In place of calculations or measurements, all entries below give a machine-learned model's estimate of what the named method would yield. Some random noise has been added.

The surrogate HSE06 value of the complex binding energy (sum of the two neutral formation energies minus that of the neutral pair) for the nearest-neighbour configuration of an adsorbed Li atom and the W-on-Te substitution in monolayer MoTe2 is 1.44 eV.
If surrogate r2SCAN is used for Co at an interstitial site at the interface between La and SiGe(001) (remark: an idealized interface), the resulting segregation energy is -2.3 eV.
In surrogate r2SCAN, the interfacial work of separation (both surfaces relaxed, impurity retained by the one that binds it more strongly) associated with the Cu(111)-on-TaSi2(0001) (C40 structure) interface carrying 0.62 ML of O (remark: not checked against measurements) is 0.89 J/m².
Surrogate r2SCAN segregation energy (dopant energy at the best interface site minus that inside the semiconductor) for one C atom in place of a host Si atom at the boundary between Si(001) and a film of Rh2Sb (relaxed from COD 7222905) (remark: an idealized interface): -0.8 eV.
For AgMg(110) bonded to Mg-ended aluminium diboride-type MgB2(0001) with Cl at 0.92 monolayer coverage in between (remark: this method has passed no lab check, and failed one on pairs that react), the surrogate r2SCAN+rVV10 relaxed work of adhesion is about 0.73 J/m2.
[surrogate HSE06] The binding energy (drop in energy from two distant neutral defects to one neutral pair) for a pair of adjacent defects in orthorhombic Si2N2O comprising interstitial Cu and an extra N atom between lattice sites is 3.46 eV.
For the dopant segregation energy (best interface site relative to the semiconductor interior, negative if the interface is preferred) of the Pt_i defect where amorphous AlO1.29N0.14 meets Si(001) (remark: an idealized interface; a learned potential made the glass), surrogate r2SCAN yields -0.6 eV.
We consider WS2 (P63/mmc) containing one W atom in an interstitial position and interstitial N as nearest neighbours, for which the surrogate HSE06 association energy (energy released on pairing, with all species neutral) is 2.1 eV.
